Estimates for ideal, clean interfaces

{"formula": "Fm-3m ErSb(100)/F-43m AlSb(100) stack", "xc": "ML-predicted r2SCAN+rVV10", "remark": "this method failed a lab check: work of separation", "work of separation [J/m2]": 1.2}
{"formula": "Pm-3m ScPd3(100)/P4/nmm ThOS(001) stack", "xc": "ML-predicted r2SCAN+rVV10", "remark": "this method failed a lab check: work of separation", "work of separation [J/m2]": 1.8}
{"formula": "Fm-3m NbN(100) on Pcca BiGaO3(100)", "xc": "ML-predicted r2SCAN+rVV10", "remark": "this method failed a lab check: work of separation", "work of separation [J/m2]": 1.91}
{"formula": "Cmc21 K2Se3(100) on P21/m HfSe3(10-1)", "xc": "ML-predicted r2SCAN+rVV10", "work of separation [J/m2]": 0.36}
{"formula": "Fm-3m Co2FeAl(110) on R-3m CaGa2As2(11-20)", "xc": "ML-predicted r2SCAN+rVV10", "remark": "this method failed a lab check: work of separation", "work of separation [J/m2]": 2.16}
{"formula": "Pnma SnSe(100)/Pm-3m CsBr(110) stack", "xc": "ML-predicted r2SCAN+rVV10", "work of separation [J/m2]": 0.31}
{"formula": "P6_3/mmc Ru(10-11)/R-3m Y2C(0001) stack", "xc": "ML-predicted r2SCAN+rVV10", "work of separation [J/m2]": 3.71}
{"formula": "Fd-3m PrPt2(100)/R-3m NaHoS2(10-14) stack", "xc": "ML-predicted r2SCAN+rVV10", "remark": "this method failed a lab check: work of separation", "work of separation [J/m2]": 1.41}
{"formula": "Pnma MgB4(100)/P2_1/c Ba2Bi2O5(10-1) stack", "xc": "ML-predicted r2SCAN+rVV10", "work of separation [J/m2]": 1.08}
{"formula": "Im-3m K(110)/Pna2_1 ZnGeN2(010) stack", "xc": "ML-predicted r2SCAN+rVV10", "remark": "this method failed a lab check: work of separation", "work of separation [J/m2]": 0.96}
{"formula": "Fm-3m Al(100)/P4/mmm NbIr(101) stack", "xc": "ML-predicted r2SCAN+rVV10", "work of separation [J/m2]": 3.84}
{"formula": "F-43m NiMnSb(110) on P42/nmc ZrO2(100)", "xc": "ML-predicted r2SCAN+rVV10", "remark": "this method failed a lab check: work of separation", "work of separation [J/m2]": 1.38}
{"formula": "CuAu(101)/WO2(111)", "xc": "ML-predicted r2SCAN+rVV10", "remark": "this method has passed no lab check, and failed one on pairs that react", "work of separation [J/m2]": 1.95}
{"formula": "Rh(111) on Ta2C(01−12) (anti-CdI2 structure)", "xc": "ML-predicted r2SCAN+rVV10", "remark": "this method has passed no lab check, and failed one on pairs that react", "work of separation [J/m2]": 4.78}
{"formula": "Fm-3m NiSi2(110)/Pm-3m Sc3InN(110) stack", "xc": "ML-predicted r2SCAN+rVV10", "work of separation [J/m2]": 2.2}
{"formula": "Fddd TiSi2(111)/P6_3/mmc MoS2(0001) stack", "xc": "ML-predicted r2SCAN+rVV10", "remark": "this method failed a lab check: work of separation", "work of separation [J/m2]": 0.38}
{"formula": "P63/mmc Cr2AlC(0001) on P63/mmc Zn(0001)", "xc": "ML-predicted r2SCAN+rVV10", "work of separation [J/m2]": 3.45}
{"formula": "Fm-3m Rh(110) on Cmce KO(111)", "xc": "ML-predicted r2SCAN+rVV10", "remark": "this method failed a lab check: work of separation", "work of separation [J/m2]": 0.63}
{"formula": "R-3m MoB2(10-14)/P-3m1 MgBe2N2(0001) stack", "xc": "ML-predicted r2SCAN+rVV10", "remark": "this method failed a lab check: work of separation", "work of separation [J/m2]": 1.28}
{"formula": "Pbam Y4C5(100)/Pm-3n W(111) stack", "xc": "ML-predicted r2SCAN+rVV10", "work of separation [J/m2]": 2.76}
{"formula": "Pm-3m YbHg(110)/Fm-3m ScAs(100) stack", "xc": "ML-predicted r2SCAN+rVV10", "work of separation [J/m2]": 1.44}
{"formula": "Fm-3m NaCl(100)/Pnma GaO2H(100) stack", "xc": "ML-predicted r2SCAN+rVV10", "work of separation [J/m2]": 0.28}
{"formula": "Pnnm Zr2Se(010)/P-6m2 InSe(0001) stack", "xc": "ML-predicted r2SCAN+rVV10", "remark": "this method failed a lab check: work of separation", "work of separation [J/m2]": 1.69}
{"formula": "P6_3/mmc TiSe(10-10)/R-3m PtCoO2(0001) stack", "xc": "ML-predicted r2SCAN+rVV10", "work of separation [J/m2]": 4.26}